Estimates, from a fitted model

# ML-estimated band gap [eV]; ML-estimated bulk modulus B [GPa]; ML-estimated volume per atom [Å³]; ML-estimated Young modulus [gigapascals]
RbSiSbO5: 4.56, 93, 14.19, 140
MnSnC5Br3S5: 2.61, 11.9, 24.9, 16.6
ZnFe2Rh2S6: 0.81, 94, 17.30, 104
PrGeSbO6: 4.49, 148, 12.87, 181
ordered Cd0.75Zn0.25Te: 1.63, 42.8, 31.9, 43.1
Se0.92P0.08S: 2.21, 10.9, 27.8, 15.8
GdFe0.98V0.02O3: 2.17, 186, 11.51, 216
EuV2GdSe8: 0.70, 48.4, 24.3, 48.1
Sr2SiTe2S1.95C0.05 (P21/m): 2.04, 36.1, 28.6, 43.4
Si0.98Al0.02: 1.11, 92, 20.4, 138
LiCaH3: 3.83, 43.1, 9.83, 111
Ga0.73K1.27S2.6: 2.76, 21.6, 26.5, 28.1
AgCd2InSe4: 1.14, 47.6, 27.7, 40.4
O1.96S0.04Si: 8.14, 39.5, 13.32, 88
In0.7Al0.3As: 1.07, 64, 26.1, 80
tetragonal CdSiSb2 (No. 122): 0.97, 56, 29.2, 64
Ge0.91Ir0.09O2: 3.33, 95, 11.86, 132
Ba3ZnGe2O6: 3.27, 71, 17.45, 89
Si0.9Sn0.1: 0.88, 88, 21.2, 132
Ga0.15P0.1S0.9Zn0.85: 2.88, 74, 19.93, 90
Zn0.807Cd0.2Te0.945Sb0.049: 1.91, 47.0, 29.2, 55
Na3FeN2: 1.10, 53, 14.85, 72
Na2SiH6: 3.82, 21.3, 10.37, 36.6
tetragonal RbIn0.99Al0.01Se2 (No. 122): 2.50, 22.3, 32.8, 27.4